These calculated values have been blurred a little, so none is exact.

According to approximate PBE0, the pairing energy for (O_F–Va_Ca) (q = +1) from O_F (q = +1) + Va_Ca (q = 0) (energy released on pairing) for a nearest-neighbor O_F–Va_Ca pair in α-CaF₂ (remark: O_F–v_Ca(+1) can rearrange into a lower defect; the host may rearrange around O_F–v_Ca(+1); O_F–v_Ca can rearrange into a lower defect; the host may rearrange around O_F(+1); the host may rearrange around v_Ca(0)) equals about 3.0 eV.
Property: metastable (0/-1) level's depth below the conduction band minimum; system: F on O's site next to Sc on Hf's site in HfO2 (Pca21); approximate hybrid DFT (HSE06) value: about 1.0 eV.
According to approximate hybrid DFT (HSE06), the pairing energy for (Be_B–Si_B) (q = 0) from Be_B (q = -1) + Si_B (q = +1) (energy released on pairing) for Be on B's site next to Si on B's site in h-BN (P63/mmc) equals about 1.0 eV.
The approximate DFT (r2SCAN) number for the vacancy formation energy of diffusion of ruthenium-site cobalt via ruthenium vacancies in hcp Ru is about 2.8 eV.
Using approximate dielectric-dependent hybrid + spin-orbit coupling, we find that the VBM of the first layer relative to the second layer for the La₀.₅Y₀.₅Sc₀.₇₅In₀.₂₅O₃/BaSnO₃ heterojunction on a (001) La₀.₅Y₀.₅Sc₀.₇₅In₀.₂₅O₃ substrate is 0.72 eV.
System: the In-for-Si substitution at plane 3, site 2 (4-fold coordinated by Si) in a-Ti₀.₅₀Si₀.₅₀-on-Si contact sample 3; functional: approximate r²SCAN (VASP, relaxed); bulk-to-site segregation energy: about -1.6 eV.
For a nearest-neighbor Mo_In–Zr_In pair in cubic In₂O₃, the (+4/+3) level's depth below the conduction band minimum at the approximate hybrid DFT (HSE06) level of theory is 1.6 eV.
For the Si₀.₅Ge₀.₅/amorphous Ti₀.₃₃(Si,Ge)0.67 interface (sample 4) with Ga in place of Si at site 1 of layer 2 (neighboring atoms: 1 Ge and 3 Si), approximate HSE06 + spin-orbit coupling gives the bulk-to-site segregation energy as about -1.2 eV.
If you need the (+1/-1) level relative to the valence band maximum for a nearest-neighbor F_O–Mg_Ti pair in rutile (O₂Ti) (remark: sensitive to the host's soft mode; the host may rearrange around F_O–Mg_Ti(+1)), approximate DFT (r2SCAN) gives about -0.5 eV.
Q: What is the approximate DFT (r2SCAN) Em (3D) for titanium hopping between interstitial positions in zinc-blende CdTe (q = +1, unpaired electrons: 3) (remark: The search reached its limit of time before it had tried every likely hop, so a lower path is likelier than usual)? A: 0.8 eV.
